Output of a DFT surrogate for materials that may not exist (not first-principles results).

YAl(BO3)2 [R-3] was studied in ML-r²SCAN, where its electronic permittivity by r2SCAN equals 3.16.

La3Sc2Al3O12 [Ia-3d] was studied in ML-r²SCAN, where its electronic permittivity equals 3.80.